Estimated by a model fitted to DFT

Crystal	Space group	Case	Theory	Remark	Result
4H-SiC	-	As_Si–Mg_Si center	surrogate HSE06 hybrid DFT	-	pair binding energy (As_Si^{+1} + Mg_Si^{0} → (As_Si–Mg_Si)^{+1}, positive means attraction) 0.17 eV
sapphire (Al2O3)	-	Zn_Al–Cr_i center	ML-predicted HSE06 hybrid DFT	-	pair binding energy (Zn_Al^{-1} + Cr_i^{+3} → (Zn_Al–Cr_i)^{+2}, positive means attraction) 1.82 eV
HfO2	#29	pair made of a carbon dopant on an oxygen site and a vanadium interstitial defect	ML-HSE06 hybrid DFT	-	pair binding energy (C_O^{-2} + vanadium_i^{-3} → (C_O–vanadium_i)^{-5}, positive means attraction) -0.33 eV
beta-Ga2O3	#12	Ag_Ga–Sn_Ga center	ML-predicted HSE06 hybrid DFT	shallow levels aren't counted	trap depth E_c − E_t (0/-1) 2.62 eV
Si2N2O	#36	La_Si–Lu_Si center	estimated HSE06 hybrid DFT	-	pair binding energy (La_Si^{-1} + Lu_Si^{-1} → (La_Si–Lu_Si)^{-2}, positive means attraction) -0.38 eV
tetragonal ZrO2	#137	argon hopping between interstitial positions, neutral	surrogate r2SCAN meta-GGA	-	migration barrier 1.29 eV
wurtzite GaN	P63mc	Cl on N's site next to interstitial Ga	ML-HSE06 hybrid DFT	shallow levels aren't counted	trap level E_t − E_v (+1/0) 3.14 eV
diamond cubic Si	Fd-3m	interstitial Co next to interstitial vanadium (V, which isn't a vacancy)	ML-estimated HSE06 hybrid DFT	-	pair binding energy (Co_i^{+1} + vanadium_i^{0} → (Co_i–vanadium_i)^{+1}, positive means attraction) 0.59 eV
α-quartz SiO2	#154	V_Si–Cu_i center	ML-estimated HSE06 hybrid DFT	shallow levels aren't counted	trap level E_t − E_v (-2/-3) 5.64 eV